# Estimates from a network trained on simulations for real and hypothetical materials

crystal, space group, system, method, remark, result
"GaAsP (P fraction 0.9375)/InAlSb (In fraction 0.0625), coherently strained to (001)-oriented Al0.8125Ga0.1875P", -, -, ML-HSE06+SOC, this method failed a lab check, conduction band discontinuity ΔEc (positive if higher in In0.0625Al0.9375Sb) -0.61 eV
BaInAlF6, P3m1, at 300 K, ML-r2SCAN meta-GGA, -, lattice contribution to thermal conductivity in the isotopically pure limit 0.94 W/(m·K)
amorphous titanium germanium silicon oxide (Ti0.68Ge0.23Si0.09O2), -, -, ML-r2SCAN+rVV10, a learned potential made the glass, elastic modulus (E) 94 GPa
NbTi on amorphous HfSiO4 with 2 O/nm² between them, -, -, ML-r2SCAN meta-GGA, a learned potential made the glass; this method failed a lab check, eWF 4.05 eV
rhombohedral zirconium thallium iodide (Zr5Tl2I3), "R-3m, #166", (01-12) surface, ML-r2SCAN meta-GGA, -, workfunction 3.72 eV
amorphous Ti48As42Y10 oxide, -, -, ML-r2SCAN meta-GGA, a learned potential made the glass, predicted band gap including tail states 3.00 eV
orthorhombic mercury tantalum vanadium oxide (Hg2TaVO6), "Ibam, #72", (211) surface, ML-r2SCAN+rVV10, -, surface energy per unit area 0.79 J m⁻²
orthorhombic Sc2Rh2Y intermetallic, "Cmce, #64", -, ML-r2SCAN meta-GGA, -, ħω_p 3.03 eV